Neural-network predictions for real and hypothetical materials (not simulated directly):

| Crystal | Space group | Functional | Remark | Result |
|---|---|---|---|---|
| melt-quenched amorphous Ga$_{2}$O$_{3}$-In$_{2}$O$_{3}$-ZnO-SnO$_{2}$ (27.7 mol% Ga$_{2}$O$_{3}$, 26.2 mol% In$_{2}$O$_{3}$ and 10.8 mol% SnO$_{2}$, balance ZnO) | - | ML-r²SCAN+rVV10 | a learned potential made the glass | formation energy per atom (E$_{form}$) -1.82 eV/atom |
| monolayer Bi2Se3 on VS2 | - | ML-r²SCAN+rVV10 | - | unrelaxed work of adhesion 0.27 J/m² |
| trigonal Ti$_{6}$O(0001)/tetragonal Ba$_{2}$ZnN$_{2}$(101) | - | ML-r²SCAN+rVV10 | this method failed a lab check | interfacial work of separation 2.27 J/m² |
| tetragonal CaYS$_{2}$F | P4/nmm | ML-r2SCAN meta-GGA | - | effective mass of holes 1.21 mₑ |
| tetragonal GeSi$_{2}$As$_{4}$ | P$\bar{4}$2m | ML-r2SCAN meta-GGA | - | formation energy per atom -0.01 eV/atom |
| In$_{0.6875}$Al$_{0.3125}$As$_{0.875}$P$_{0.125}$/In$_{0.0625}$Al$_{0.875}$Ga$_{0.0625}$As heterojunction grown on InP(001) | - | ML-HSE06 with spin–orbit coupling | this method failed a lab check | conduction-band offset (In$_{0.0625}$Al$_{0.875}$Ga$_{0.0625}$As minus In$_{0.6875}$Al$_{0.3125}$As$_{0.875}$P$_{0.125}$) 0.38 eV |
| amorphous Ni81In19 oxide | - | ML-r²SCAN+rVV10 | a learned potential made the glass | formation energy per atom (E$_{form}$) -1.47 eV/atom |
| KSb$_{0.5}$Ta$_{0.5}$O$_{3}$/SrHfO$_{3}$ heterojunction grown on PbTiO$_{3}$(001) | - | an ML model of a dielectric-dependent hybrid with spin–orbit coupling | this method failed a lab check | valence-band offset (KTa$_{0.5}$Sb$_{0.5}$O$_{3}$ minus SrHfO$_{3}$) -0.29 eV |